Surrogate-model predictions

{"formula": "alpha-quartz silicon dioxide", "sg": "P3_221, no. 154", "case": "Li substituting for Si paired with Li substituting for Si (LiSi–LiSi)", "xc": "ML-estimated DFT-HSE06", "remark": "shallow levels aren't counted", "E(1-/2-) - E_VBM [eV]": 3.34}
{"formula": "diamond cubic silicon", "case": "Co in an interstitial position paired with C in an interstitial position (Co_i–C_i)", "xc": "surrogate DFT-HSE06", "remark": "shallow levels aren't counted", "E(1+/0) - E_VBM [eV]": 0.53}
{"formula": "zinc-blende ZnS", "sg": "F-43m", "case": "B on Zn's site next to interstitial H", "xc": "surrogate DFT-HSE06", "remark": "shallow levels aren't counted", "E(2+/0) - E_VBM [eV]": 1.48}
{"formula": "corundum (aluminium oxide)", "case": "interstitial Al paired with Sn substituting for Al (Al_i–Sn_Al)", "xc": "ML-estimated DFT-HSE06", "remark": "shallow levels aren't counted", "E(0/1-) - E_VBM [eV]": 7.82}
{"formula": "zinc blende ZnSe", "sg": "F-43m, no. 216", "case": "Cr in an interstitial position paired with P substituting for Zn (Cr_i–P_Zn)", "xc": "ML-estimated DFT-HSE06", "remark": "shallow levels aren't counted", "E(1+/0) - E_VBM [eV]": 1.39}
{"formula": "disilicon dinitride oxide", "sg": "Cmc2_1, no. 36", "case": "C in an interstitial position paired with Mn substituting for Si (C_i–Mn_Si)", "xc": "ML-DFT-HSE06", "remark": "shallow levels aren't counted", "E(2-/3-) - E_VBM [eV]": 5.87}
{"formula": "zinc blende gallium(III) arsenide", "case": "W substituting for Ga paired with S substituting for As (WGa–SAs)", "xc": "surrogate DFT-HSE06", "remark": "shallow levels aren't counted", "E(2+/1+) - E_VBM [eV]": 0.6}
{"formula": "2H-molybdenum(IV) sulfide", "case": "W substituting for Mo paired with Sc substituting for Mo (WMo–ScMo)", "xc": "estimated DFT-HSE06", "remark": "shallow levels aren't counted", "E(1-/2-) - E_VBM [eV]": 0.61}
{"formula": "beta-silicon nitride", "case": "C in an interstitial position paired with Ge substituting for Si (C_i–Ge_Si)", "xc": "ML-estimated DFT-HSE06", "remark": "shallow levels aren't counted", "E(0/1-) - E_VBM [eV]": 3.51}
{"formula": "zinc-blende GaP", "sg": "F-43m", "case": "Nb on Ga's site next to Si on Ga's site", "xc": "surrogate DFT-HSE06", "remark": "shallow levels aren't counted", "E(2+/1+) - E_VBM [eV]": 0.73}
{"formula": "4H-silicon carbide", "case": "Li in an interstitial position paired with B substituting for C (Li_i–B_C)", "xc": "estimated DFT-HSE06", "remark": "shallow levels aren't counted", "E(1+/0) - E_VBM [eV]": 0.2}
{"formula": "HfO2", "sg": "Pca21", "case": "Te on O's site next to interstitial O", "xc": "ML-estimated DFT-HSE06", "remark": "shallow levels aren't counted", "E(4+/2+) - E_VBM [eV]": 1.46}
{"formula": "BN", "sg": "F-43m", "case": "interstitial Cl next to interstitial Na", "xc": "ML-predicted DFT-HSE06", "remark": "shallow levels aren't counted", "E(2+/1+) - E_VBM [eV]": 2.81}
{"formula": "carbon", "sg": "Fd-3m, no. 227", "case": "substitutional Mg paired with substitutional Au (MgC–AuC)", "xc": "ML-DFT-HSE06", "remark": "shallow levels aren't counted", "E(1+/0) - E_VBM [eV]": 0.92}
{"formula": "wurtzite gallium(III) nitride", "sg": "P6_3mc, no. 186", "case": "Be in an interstitial position paired with W substituting for Ga (Be_i–W_Ga)", "xc": "surrogate DFT-HSE06", "remark": "shallow levels aren't counted", "E(5+/4+) - E_VBM [eV]": 0.47}
{"formula": "wurtzite AlN", "sg": "P63mc", "case": "As on N's site next to P on Al's site", "xc": "ML-estimated DFT-HSE06", "remark": "shallow levels aren't counted", "E(4+/2+) - E_VBM [eV]": 0}
{"formula": "m-zirconium oxide", "case": "Se substituting for O paired with F substituting for O (SeO–FO)", "xc": "surrogate DFT-HSE06", "remark": "shallow levels aren't counted", "E(0/1-) - E_VBM [eV]": 5.11}
{"formula": "CaF2", "sg": "Fm-3m", "case": "Cl on F's site next to Lu on Ca's site", "xc": "ML-estimated DFT-HSE06", "remark": "shallow levels aren't counted", "E(1+/1-) - E_VBM [eV]": 8.67}
{"formula": "zincite (zinc(II) oxide)", "case": "Cr in an interstitial position paired with Sn substituting for Zn (Cr_i–Sn_Zn)", "xc": "ML-predicted DFT-HSE06", "remark": "shallow levels aren't counted", "E(2+/1+) - E_VBM [eV]": 2.14}
{"formula": "A-lanthanum(III) oxide", "case": "Mn in an interstitial position paired with Nb substituting for La (Mn_i–Nb_La)", "xc": "ML-predicted DFT-HSE06", "remark": "shallow levels aren't counted", "E(2-/3-) - E_VBM [eV]": 5.14}
{"formula": "B1 magnesia", "case": "Cr in an interstitial position paired with P substituting for Mg (Cr_i–P_Mg)", "xc": "ML-estimated DFT-HSE06", "remark": "shallow levels aren't counted", "E(0/1-) - E_VBM [eV]": 5.12}
{"formula": "bixbyite indium sesquioxide", "case": "P substituting for O paired with Li substituting for In (PO–LiIn)", "xc": "ML-estimated DFT-HSE06", "remark": "shallow levels aren't counted", "E(3+/1+) - E_VBM [eV]": 1.85}
{"formula": "diamond-cubic Ge", "sg": "Fd-3m", "case": "Pt on Ge's site next to interstitial Li", "xc": "ML-predicted DFT-HSE06", "remark": "shallow levels aren't counted", "E(0/1-) - E_VBM [eV]": 0.43}
{"formula": "monoclinic gallia", "case": "Sc substituting for Ga paired with Be substituting for Ga (ScGa–BeGa)", "xc": "ML-estimated DFT-HSE06", "remark": "shallow levels aren't counted", "E(1+/0) - E_VBM [eV]": 0.61}
{"formula": "bromellite (beryllia)", "case": "Te substituting for O paired with In substituting for Be (TeO–InBe)", "xc": "estimated DFT-HSE06", "remark": "shallow levels aren't counted", "E(2-/3-) - E_VBM [eV]": 9.14}
{"formula": "hafnium orthosilicate", "sg": "I4_1/amd, no. 141", "case": "Y substituting for Hf paired with Mg substituting for Si (YHf–MgSi)", "xc": "estimated DFT-HSE06", "remark": "shallow levels aren't counted", "E(1+/0) - E_VBM [eV]": 0.48}
{"formula": "InGaZnO4", "sg": "P2/m", "case": "Li on Ga's site next to Si on Zn's site, an ordered alloy", "xc": "ML-estimated DFT-HSE06", "remark": "shallow levels aren't counted", "E(2+/1+) - E_VBM [eV]": 0.16}
{"formula": "rutile germanium oxide", "case": "Sc substituting for Ge paired with S substituting for O (ScGe–SO)", "xc": "ML-DFT-HSE06", "remark": "shallow levels aren't counted", "E(0/1-) - E_VBM [eV]": 1.52}
{"formula": "alpha-SnO", "sg": "P4/nmm", "case": "interstitial Co next to interstitial Cr", "xc": "surrogate DFT-HSE06", "remark": "shallow levels aren't counted", "E(3+/2+) - E_VBM [eV]": 0.08}
{"formula": "anatase titania", "case": "I substituting for O paired with Ag substituting for Ti (IO–AgTi)", "xc": "ML-predicted DFT-HSE06", "remark": "shallow levels aren't counted", "E(4+/2+) - E_VBM [eV]": 0.93}
{"formula": "cubic Sc2O3", "sg": "Ia-3", "case": "Mg on Sc's site next to Ta on Sc's site", "xc": "estimated DFT-HSE06", "remark": "shallow levels aren't counted", "E(2+/1+) - E_VBM [eV]": 0.25}
{"formula": "zinc blende Si0.5Ge0.5", "case": "vanadium substituting for Ge paired with Sn substituting for Si, alloy in an ordered configuration", "xc": "estimated DFT-HSE06", "remark": "shallow levels aren't counted", "E(1+/1-) - E_VBM [eV]": 0.55}